rhombohedral zirconium silver tungsten nitride Zr3Ag6W2N (R3m), neutral V_N defect, N-rich | ML-r2SCAN | defect formation enthalpy ΔH_f 3.4 eV
tetragonal beryllium vanadium zinc selenide Be3V4Zn3Se16 (P-4), neutral Vac_Zn defect, Zn-rich | ML-r2SCAN | defect formation enthalpy ΔH_f 2.8 eV